Neural-network predictions for real and hypothetical materials

Q: What does ML-r2SCAN+rVV10 give for AuPS₄ [P1̄] (remark: without LO-TO splitting)?
A: The top zone-centre optical mode is 607 cm⁻¹.

Q: What does ML-DFT-r2SCAN give for WNi4 on 6H-SiC(000-1)?
A: The interface energy per unit area is 1.31 J/m².